Surrogate-model predictions

Calculations on hexagonal Pt2Si3(0001) grown on hexagonal Hf3Al3C5(0001) with estimated r2SCAN+rVV10 yield a work of separation of 3.03 J/m².